Estimates, from a fitted model

MnAu2P (ML-estimated Debye temperature: 237 kelvins)
Here we consider SrYZn3GaO7, which has an ML-estimated Debye temperature of 396 kelvin.
The ML-estimated Debye temperature of FeCl is 231 K.
Panel (b): Ti3GeRh, room-temperature ML-estimated Debye temperature 376 K.